Calculated results with some random noise added

m-HfO2, Al on Hf's site next to interstitial Cu; approximate HSE06; pair binding energy for a Fermi level at the conduction band's bottom: 0.25 eV